Estimated by a model fitted to DFT

alpha-quartz SiO₂, complex of a beryllium substitutional on silicon and an arsenic substitutional on silicon (BeSi–AsSi) by estimated HSE06 hybrid DFT -> binding energy (positive if they attract) (As_Si(+1) + Be_Si(-1) → As_Si–Be_Si(0)) 1.55 eV
4H-SiC, complex of a chromium interstitial defect and a germanium substitutional on silicon (Crᵢ–Ge_Si) by ML-HSE06 hybrid DFT -> binding energy (positive if they attract) (between neutral defects) -0.01 eV
alpha-SnO (P4/nmm), interstitial Cl next to interstitial Cl by estimated HSE06 hybrid DFT -> binding energy (positive if they attract) (Cl_i(+1) + Cl_i(+1) → Cl_i–Cl_i(+2)) 0.43 eV
ferroelectric orthorhombic HfO₂, complex of a tungsten substitutional on hafnium and a titanium substitutional on hafnium (WHf–TiHf) by ML-predicted HSE06 hybrid DFT -> binding energy (positive if they attract) (between neutral defects) 0.13 eV